Rough figures, taken from calculations and perturbed at random.

We consider Se on As's site next to Sn on Ga's site in zinc-blende GaAs (F-43m), for which the approximate HSE pairing energy (neutral pair from neutral constituents, > 0 is attractive) is about 0.22 eV.
For a silicon–hydrogen defect pair (Si_Y–Hᵢ) in cubic yttrium(III) oxide, the approximate HSE pairing energy (neutral pair from neutral constituents, > 0 is attractive) is 3.1 eV.
Using approximate HSE, we find that the pairing energy (neutral pair from neutral constituents, > 0 is attractive) for a phosphorus–nitrogen defect pair (P_C–Nᵢ) in 4H-carborundum (remark: N_i can rearrange into a lower defect) is 1.8 eV.
For Cl on S's site next to a vacancy of S in zinc-blende ZnS (F-43m) (remark: the host may rearrange around Cl_S–v_S(0)), the pairing energy (neutral pair from neutral constituents, > 0 is attractive) at the approximate HSE level of theory is about 1.43 eV.
In the case of a beryllium–lithium defect pair (Be_Ga–Li_Ga) in monoclinic gallia, the pairing energy (neutral pair from neutral constituents, > 0 is attractive) from approximate HSE is 0.25 eV.
